Neural-network predictions for real and hypothetical materials:

Formula, Space group, Case, Theory, Remark, Result
RuAl₂(111)/Sc₂O₃(110), -, -, ML-r2SCAN+rVV10, this method failed a lab check, separation work 1.64 J/m^2
MgRh₂Ga, P4/mmm, (112)-oriented surface, ML-r2SCAN, -, CO adsorption energy using the regularized-restored SCAN (r²SCAN) functional -2.51 eV
amorphous 75SiO₂–20BaO–5ZrO₂ (mol%), -, -, ML-r2SCAN+rVV10, a learned potential made the glass, ΔEf -3.11 eV atom⁻¹
Ti₆Sn₂N, P3̄m1, -, ML-r2SCAN, -, heat of formation -0.74 eV atom⁻¹